Machine-learning estimates, not calculations

formula; method; remark; result
hexagonal niobium nitride (10-11)/orthorhombic Ag3Sn(100) junction; surrogate r2SCAN+rVV10; -; work of separation (WoS) 2.72 J/m2
interface between titanium nitride (001) and SrO-terminated strontium titanate (001) (cubic perovskite type); surrogate r2SCAN+rVV10; this method failed a lab check: a work of adhesion's change between two substrates; interfacial cleavage energy 0.79 J/m2
tetragonal palladium sulfide (001)/cubic zinc diselenide (100) junction; surrogate r2SCAN+rVV10; -; work of separation (WoS) 0.72 J/m2
interface between lanthanum(001) and sodium tantalate (010) (orthorhombic perovskite type); surrogate r2SCAN+rVV10; this method failed a lab check: a work of adhesion's change between two substrates; interfacial cleavage energy 1.17 J/m2
trigonal silicon ditelluride (10-10)/triclinic HZO(101) [baddeleyite (-101)] junction; surrogate r2SCAN+rVV10; this method failed a lab check: work of separation; work of separation (WoS) 0.45 J/m2
Fm-3m NaBr(100) on P3121 BaZnO2(01-12); surrogate r2SCAN+rVV10; -; work of separation (WoS) 0.67 J/m2
monoclinic niobium pentoxide (100)/hexagonal tungsten disulfide (0001) junction; surrogate r2SCAN+rVV10; -; work of separation (WoS) 0.38 J/m2
Ti(0001) on Ti-ended Ti5Si3(0001) (Mn5Si3 structure); surrogate r2SCAN+rVV10; this method has passed no lab check, and failed one on pairs that react; interfacial cleavage energy 3.98 J/m2